ML estimates for possibly hypothetical materials

We ran ML-r2SCAN on Ho3Pa12Te3Os3Pt2 [Pbam, orthorhombic] and found that its K0 is 99 GPa.

We ran ML-HSE06 on BaCd2N2 [P-3m1] and found that its clamped-ion dielectric permittivity ε(∞) is 8.3.

We ran ML-r2SCAN on Bi2Fe4O9 [Pbam] (at 300 K) and found that its kL (no isotope scattering) is 3.8 W m-1 K-1.

We ran an ML model of the study of adsorption in HSE06+D4 (starting from r²SCAN's structures) on a (310)-oriented surface of C14H18O7 [P21, monoclinic] and found that its oxygen adsorption energy E_ads at the HSE06-D4 level is 2.52 eV.